Machine-learning estimates, not calculations

| formula | functional | remark | work of separation [J/m²] |
|---|---|---|---|
| YCuO₂ (112̄0) [P6₃/mmc] with a Nb₄AlC₃ (0001) [P6₃/mmc] overlayer | surrogate r2SCAN+rVV10 | this method failed a lab check: work of separation | 1.82 |
| NiAl (110) [Pm3̄m] with a NbIr₃ (110) [Pm3̄m] overlayer | surrogate r2SCAN+rVV10 | - | 4.99 |
| P4/mmm PdHg(110) on R-3m Ba3As2O8(0001) | surrogate r2SCAN+rVV10 | this method failed a lab check: work of separation | 0.4 |
| LaH₂ (111) [Fm3̄m] with a TiIr₃ (110) [Pm3̄m] overlayer | surrogate r2SCAN+rVV10 | - | 3.15 |
| Pm-3m FeNi3(111) on Fd-3m Fe3O4(100) | surrogate r2SCAN+rVV10 | - | 2.11 |
| Zn(0001) on MgB-ended MgB2(10−14) (aluminium diboride structure) | surrogate r2SCAN+rVV10 | this method has passed no lab check, and failed one on pairs that react | 1.71 |
| TiN (001) on an Al-terminated 211 MAX-type Ta₂AlC (0001) substrate | surrogate r2SCAN+rVV10 | this method has passed no lab check, and failed one on pairs that react | 1.6 |
| MgTe₂ (110) [Pa3̄] with a HfO₂ (110) [Pca2₁] overlayer | surrogate r2SCAN+rVV10 | - | 1.02 |
| Sm₂O₂S (0001) [P3̄m1] with an AlP (111)B [F4̄3m] overlayer | surrogate r2SCAN+rVV10 | - | 1.23 |
| AuSn (0001) [P6₃/mmc] with a Be (101̄0) [P6₃/mmc] overlayer | surrogate r2SCAN+rVV10 | - | 2.54 |
| PtCoO₂ (0001) [R3̄m] with a NiB (111) [Cmcm] overlayer | surrogate r2SCAN+rVV10 | - | 5.44 |
| TmNiSb (110) [F4̄3m] with a CuGaS₂ (110) [I4̄2d] overlayer | surrogate r2SCAN+rVV10 | - | 1.44 |